Rough figures, taken from calculations and perturbed at random.

Evaluating the E_seg (relative to bulk GaAs) for Zn in place of Al or Ga at the interface of Al0.5Ga0.5As on GaAs(001) (1.56×10¹⁴ per cm²) with approximate HSE06 gives 0.0 eV.
Based on approximate r²SCAN (VASP, relaxed), the ΔSBH for electrons for substitutional B on Ge site 2 with 3 Ti and 1 Si neighbors in layer 1 of the Si0.5Ge0.5/amorphous Ti0.62(Si,Ge)0.38 interface (sample 3) is estimated at about -0.04 eV.
The approximate HSE06 functional places the partitioning energy (bulk AlAs minus bulk GaAs) for the hydrogen interstitial at the interface between AlAs and the GaAs(001) substrate (1.56×10¹⁴ cm⁻²) (remark: a nearly equal site gives another shift) at about -0.3 eV.
The approximate r2SCAN prediction for the most negative segregation energy of Ta-doped Rh at 550 K is about -0.07 eV.
